Machine-learning estimates, not calculations

ML-r2SCAN+rVV10 run on I4/mcm Mo2B (001) with a Fm-3m InTe (111) overlayer finished: work of separation per unit area = 2.62 J m⁻²
ML-r2SCAN+rVV10 run on P42/mnm GeO2 (100) with a Fd-3m LiGa (100) overlayer (remark: this method failed a lab check: work of separation) finished: work of separation per unit area = 1.21 J m⁻²
ML-r2SCAN+rVV10 run on P63/mmc WS2 (0001) with a P6/mmm ScB2 (10-11) overlayer (remark: this method failed a lab check: work of separation) finished: work of separation per unit area = 0.75 J m⁻²
ML-r2SCAN+rVV10 run on I4/mmm Ca4As2O (101) with a R-3m RbTmS2 (0001) overlayer finished: work of separation per unit area = 0.63 J m⁻²
ML-r2SCAN+rVV10 run on Ibam Ba2ZnAs2 (010) with a Fm-3m Co2MnGa (110) overlayer (remark: this method failed a lab check: work of separation) finished: work of separation per unit area = 1.27 J m⁻²
ML-r2SCAN+rVV10 run on P63/mmc Mg(0001) on R-3m RbLaS2(0001) (remark: this method failed a lab check: work of separation) finished: work of separation per unit area = 0.17 J m⁻²
ML-r2SCAN+rVV10 run on Fddd Ag2SO4 (111) with a R32 Ni3Se2 (11-20) overlayer (remark: this method failed a lab check: work of separation) finished: work of separation per unit area = 1.55 J m⁻²
ML-r2SCAN+rVV10 run on P-6m2 LiPd(0001) on P63/mmc MoS2(0001) (remark: this method failed a lab check: work of separation) finished: work of separation per unit area = 1.68 J m⁻²